{"compound": "BaCa2TiO5", "space_group": "Immm", "method": "ML-r2SCAN meta-GGA", "C44 [GPa]": 64.2}
{"compound": "hexagonal YAuSi", "space_group": "P63mc", "method": "ML-r2SCAN meta-GGA", "C44 [GPa]": 60.6}
{"compound": "NiCoRuO6", "space_group": "P1", "method": "ML-r2SCAN+U", "C44 [GPa]": 94.4}
{"compound": "tetragonal BaMgPtCd2", "space_group": "I-4m2", "method": "ML-r2SCAN meta-GGA", "C44 [GPa]": 21.1}
{"compound": "tetragonal ZnCa3O4", "space_group": "I-42m", "method": "ML-r2SCAN meta-GGA", "C44 [GPa]": 41.9}
{"compound": "triclinic Ca5Mo2N7", "space_group": "P-1", "method": "ML-r2SCAN meta-GGA", "C44 [GPa]": 43.0}
{"compound": "hexagonal CIrTi", "space_group": "P-62m", "method": "ML-r2SCAN meta-GGA", "C44 [GPa]": 147.6}
{"compound": "triclinic Zr2ScNi4Sb4", "space_group": "P1", "method": "ML-r2SCAN meta-GGA", "C44 [GPa]": 64.7}
{"compound": "rhombohedral La2Y12Zn3In11", "space_group": "R-3m", "method": "ML-r2SCAN meta-GGA", "C44 [GPa]": 28.7}
{"compound": "Nb24Ni7Sn3Pd3", "space_group": "Pmm2", "method": "ML-r2SCAN meta-GGA", "C44 [GPa]": 63.6}
{"compound": "rhombohedral Cs4SrSn3Se9", "space_group": "R3", "method": "ML-r2SCAN+rVV10", "C44 [GPa]": 9.1}
{"compound": "monoclinic Nd2FeIrO6", "space_group": "P21/c", "method": "ML-r2SCAN+U", "C44 [GPa]": 74.1}
{"compound": "rhombohedral Sr2ZnGaC4", "space_group": "R-3", "method": "ML-r2SCAN meta-GGA", "C44 [GPa]": 22.8}
{"compound": "hexagonal HfMn6Sc6", "space_group": "P6/mmm", "method": "ML-r2SCAN meta-GGA", "C44 [GPa]": 50.8}
{"compound": "Y3Ag2B2N3", "space_group": "I4/mmm", "method": "ML-r2SCAN meta-GGA", "C44 [GPa]": 68.7}
{"compound": "tetragonal LaPd2Au4", "space_group": "I4/mmm", "method": "ML-r2SCAN meta-GGA", "C44 [GPa]": 27.6}
{"compound": "cubic HfBi", "space_group": "P213", "method": "ML-r2SCAN meta-GGA", "C44 [GPa]": 40.3}
{"compound": "tetragonal NdNbV2Bi2O12", "space_group": "P-4m2", "method": "ML-r2SCAN meta-GGA", "C44 [GPa]": 38.5}
{"compound": "ZrMnRh4Al2", "space_group": "P4/mmm", "method": "ML-r2SCAN meta-GGA", "C44 [GPa]": 102.1}
{"compound": "TiMgAu4Pt2", "space_group": "R-3m", "method": "ML-r2SCAN meta-GGA", "C44 [GPa]": 33.9}
{"compound": "trigonal Zn7In4Al", "space_group": "P-3m1", "method": "ML-r2SCAN meta-GGA", "C44 [GPa]": 18.0}
{"compound": "hexagonal Gd3CaSiS7", "space_group": "P63", "method": "ML-r2SCAN and HSE06", "C44 [GPa]": 36.4}
{"compound": "orthorhombic La6PtMg5", "space_group": "Cmmm", "method": "ML-r2SCAN meta-GGA", "C44 [GPa]": 30.3}
{"compound": "monoclinic C14H13AgClN5O4", "space_group": "P21/m", "method": "ML-r2SCAN+rVV10", "C44 [GPa]": 6.7}
{"compound": "tetragonal BiRh3O2", "space_group": "I4/mmm", "method": "ML-r2SCAN+rVV10", "C44 [GPa]": 27.4}
{"compound": "tetragonal TiCuSnP", "space_group": "I-4m2", "method": "ML-r2SCAN meta-GGA", "C44 [GPa]": 47.6}
{"compound": "tetragonal La5Y5Zn4Cu4Ni2", "space_group": "P4mm", "method": "ML-r2SCAN meta-GGA", "C44 [GPa]": 21.2}
{"compound": "cubic PbFeO3", "space_group": "Pm-3m", "method": "ML-r2SCAN+U", "C44 [GPa]": 70.3}
{"compound": "trigonal Sc4CBi2N", "space_group": "P-3m1", "method": "ML-r2SCAN meta-GGA", "C44 [GPa]": 48.6}
{"compound": "orthorhombic Pd2FeAl", "space_group": "Fmmm", "method": "ML-r2SCAN meta-GGA", "C44 [GPa]": 71.9}
{"compound": "V4Al5Pt", "space_group": "P4/mmm", "method": "ML-r2SCAN meta-GGA", "C44 [GPa]": 118.8}
{"compound": "tetragonal Ni2VGa", "space_group": "I4/mmm", "method": "ML-r2SCAN meta-GGA", "C44 [GPa]": 118.6}